Surrogate-model predictions

crystal	symmetry	system	method	remark	result
zinc-blende GaP	F-43m	Lu on Ga's site next to interstitial vanadium (V, which isn't a vacancy)	ML-predicted hybrid DFT (HSE06)	-	pair binding energy (Lu_{Ga}⁰ + vanadiumᵢ⁺ ⇌ (Lu_{Ga}–vanadiumᵢ)⁺, energy released on pairing) 0.3 eV
wurtzite ZnO	-	Mn interstitial in the first coordination shell of Na occupying one Zn site	estimated HSE06	-	binding energy of the 0 complex 0.88 eV
ZnTe	F-43m	Ag on Zn's site next to Al on Zn's site	surrogate HSE06	-	binding energy, neutral complex from neutral partners 2.37 eV
polar orthorhombic HfO2	-	Ta in place of one Hf atom beside substitutional As on the O sublattice	surrogate HSE06	shallow levels aren't counted	+2/0 level relative to the VBM 2.25 eV
In0.5Ga0.5As, with In and Ga in alternate (001) planes (the real alloy is mostly random)	-	1NN complex of the C-on-As substitution with one W atom in place of a host In atom	estimated HSE06	-	binding energy of the complex formed via C_As(-1) + W_In(+3) → C_As–W_In(+2) 0.86 eV
β-Ga2O3	-	first-neighbour pair formed by interstitial Co and Mo substituting for Ga	ML-HSE06	-	binding energy (positive if they attract) (between neutral defects) 0.12 eV
wurtzite GaN	P63mc	S_N-V_Ga pair	ML-estimated HSE06	-	binding energy for E_F pinned at the valence band's top 1.11 eV
ZB InP	-	B_In-La_In complex	ML-predicted HSE06	-	pair binding energy at total charge 0 0.25 eV
fluorite-type NiSi2	-	Si-site Ba with an adjacent Si vacancy	ML-estimated r2SCAN	-	migration barrier 2.15 eV
ZrO2	-	Ni(i) carrying total charge +1, monoclinic	estimated r2SCAN	-	activation energy for migration 2.47 eV
diamond (C)	-	Mg_C-O_i complex	estimated HSE06	shallow levels aren't counted	transition level above valence band (0/-1) 3.16 eV
rutile TiO2	-	nearest-neighbour configuration of a vacant O site and Se occupying one O site	estimated HSE06	-	complex binding energy for total charge +6 0.23 eV
wurtzite AlN	-	Fe-on-Al substitution with the C interstitial as its nearest neighbour	ML-predicted HSE06	shallow levels aren't counted	energy of the 0/-1 transition below the conduction band bottom 2.46 eV
rutile SnO2	-	complex of lanthanum in place of one tin atom and a niobium atom occupying a tin site	ML-HSE06	shallow levels aren't counted	+2/+1 level relative to the VBM 0.03 eV
4H-SiC	P63mc	S on Si's site next to interstitial H	ML-predicted HSE06	shallow levels aren't counted	+1/0 thermodynamic level (from VBM) 2.52 eV
zinc-blende GaAs	F-43m	C substituting for As paired with P at a site normally held by Ga at nearest-neighbour distance	surrogate HSE06	shallow levels aren't counted	E_C − ε(0/-1) 0.19 eV
ZnSe	F-43m	Sn on interstitial sites in charge state +4, zinc-blende	ML-r2SCAN	-	diffusion barrier 1.64 eV
alpha-quartz SiO2	P3221	single Ba atom replacing Si in the first coordination shell of an interstitial F atom	surrogate HSE06	shallow levels aren't counted	0/-1 level relative to the VBM 2.4 eV
zircon, ZrSiO4	-	Mn-on-Zr substitution immediately neighbouring a vacant O site	ML-estimated HSE06	-	binding energy for all-neutral constituents 2.83 eV
Sc2O3	-	Pt interstitial [+2], bixbyite	ML-predicted r2SCAN	-	long-range migration barrier 1.88 eV
diamond cubic Si	Fd-3m	Te on the Si sublattice immediately neighbouring one Mn atom in an interstitial position	estimated HSE06	-	defect-pair binding energy for Te_Si(0) + Mn_i(0) → Te_Si–Mn_i(0) 0.8 eV
α-quartz GeO2	P3121	one Mo atom in place of a host Ge atom directly beside the Cl interstitial	estimated HSE06	-	energy released by the reaction Mo_Ge(+2) + Cl_i(+1) → Mo_Ge–Cl_i(+3) -1.07 eV
Cu2O	Pn-3m	H_i-Li_i complex	surrogate HSE06	-	binding energy (positive if they attract) (H_i(-1) + Li_i(+1) → H_i–Li_i(0)) 1.09 eV
Pt	Fm-3m	N_Pt–V_Pt complex, fcc	ML-predicted r2SCAN	-	rate-limiting migration barrier 0.82 eV
sapphire (Al2O3)	-	As_Al substitutional defect adjacent to a single Sn atom replacing Al	surrogate HSE06	shallow levels aren't counted	energy of the +2/+1 transition above the valence band top 3.3 eV
MgO	Fm-3m	complex of copper at a magnesium site and an extra, interstitial lithium atom	ML-HSE06	-	binding energy (positive if they attract) (Cu_Mg(0) + Li_i(+1) → Cu_Mg–Li_i(+1)) 0.29 eV
2H-WSe2	-	Sc replacing a W atom beside a Hf atom occupying a W site	ML-estimated HSE06	shallow levels aren't counted	thermodynamic -1/-2 level above the valence band 1.02 eV
HfZrO4	Pc	nearest-neighbor pair of interstitial hydrogen and zinc in place of one zirconium atom, an ordered alloy	ML-predicted HSE06	shallow levels aren't counted	CBM-referenced depth of ε(+1/0) 4.63 eV
bixbyite Y2O3	-	Ni interstitial beside a N atom occupying an O site	estimated HSE06	shallow levels aren't counted	transition level above valence band (+6/+5) 0.49 eV
zinc-blende GaSb	-	nearest-neighbour pair of an extra Cu atom between lattice sites and C at a site normally held by Sb	estimated HSE06	-	binding energy with the Fermi level at the valence band's top 0.38 eV
InGaZnO4	P2/m	K substituting for Zn next to one Mg atom in place of a host Ga atom, an ordered alloy	ML-HSE06	shallow levels aren't counted	position of the +1/0 level above the VBM 0.33 eV
SrTiO3	-	interstitial Ge atom in charge state 0, tetragonal	estimated HSE06	-	energy barrier for diffusion (excluding formation) 0.94 eV